These calculated values have been blurred a little, so none is exact

Within approximate HSE06, the Y_Ca-Y_Ca pair in fluorite CaF2 (remark: the host may rearrange around Y_Ca–Y_Ca(0); the host may rearrange around Y_Ca–Y_Ca(-1)) is found to have a transition level above valence band (0/-1) of 8.78 eV.